RbSmN2 (space group R-3m)
functional: ML-r2SCAN and r2SCAN+rVV10
refractive index: 2.44

Cl<sub>6</sub>RbY (space group No. 148)
functional: ML-DFT-r2SCAN
refractive index: 1.69